Rough figures, taken from calculations and perturbed at random.

The binding energy of the complex for Ge_{Al}⁻ + Si_{Al}⁻ ⇌ (Ge_{Al}-Si_{Al})²⁻ (positive = bound) that approximate hybrid DFT (HSE06) assigns to the Si_{Al}-Ge_{Al} associate in wurtzite AlN (P63mc) is 1.4 eV.
For the Sb-doped a-Ti0.50Si0.50/Si contact (sample 14, dopant on Si site 1 in plane 4, with 4 Si neighbors), the segregation energy relative to the bulk expected from approximate r²SCAN (VASP, unrelaxed) is -0.30 eV.
Q: What is the approximate DFT (r2SCAN) binding energy of the complex for N_{O}⁻ + Sc_{Hf}⁻ ⇌ (N_{O}-Sc_{Hf})²⁻ (positive = bound) for the Sc_{Hf}-N_{O} associate in HfZrO4 (Pc, an ordered alloy)? A: about -0.14 eV.
Turning to the Σ13(320) Rh grain boundary co-doped with Si on the open Rh site and S both in interstitial position 1 and on the tight Rh site, the approximate r²SCAN (VASP, on a learned potential's structure, mesh ang: 32) segregation energy per point defect amounts to about -1.2 eV.
Using approximate hybrid DFT (HSE06), we find that the interfacial segregation energy relative to bulk GaP for the Br interstitial at the interface between GaP and the Si(001) substrate (1.69×10¹⁴ per cm²) is about -0.45 eV.
The short answer is that the approximate r²SCAN+rVV10 with HSE06 band edges conduction-band offset (SnS2 minus ZrNCl) for SnS2 on ZrNCl is -0.11 eV.
Method: approximate hybrid DFT (HSE06); property: binding energy of the complex for EF at the CBM (positive = bound); structure: Cl on Te's site next to N on Te's site in ZnTe (F-43m) (remark: the host may rearrange around Cl_Te–N_Te(-2); the host may rearrange around Cl_Te(-1)); value: 0.07 eV.
The predicted charge-state transition level (2-/4-) referenced to the VBM for the V_{Sc}-F_{O} associate in bixbyite Sc2O3 (remark: at or just beyond a band edge in HSE06), using approximate hybrid DFT (HSE06), is about 5.7 eV.
Going by approximate hybrid DFT (HSE06), the binding energy of the complex for EF at the VBM (positive = bound) for the O_{N}-Al_{Si} associate in sinoite (Si2N2O) should be about 1.14 eV.
Within approximate r²SCAN+rVV10 with HSE06 band edges, the conduction-band offset (GeTe minus LaAlO3) for R-3c LaAlO3(11-20) with a R3m GeTe(11-20) overlayer comes to about -0.83 eV.
The Schottky barrier height for electrons for Ag on H-terminated diamond(001) (remark: this method failed its lab check), according to approximate r²SCAN with HSE06 band edges, is 5.12 eV.
With approximate hybrid DFT (HSE06), the binding energy of the complex for EF at the VBM (positive = bound) for S on P's site next to S on P's site in zinc-blende InP (F-43m) is about -0.25 eV.
Turning to Au migration by the interstitial mechanism in BeO (P63mc, wurtzite, charge -1) (remark: In r2SCAN a form with the displaced host atom further from the guest, or the host further rearranged, lies up to 0.3 eV below the lowest compact form), the approximate hybrid DFT (HSE06) E_mig within the (0 0 1) plane amounts to 1.6 eV.
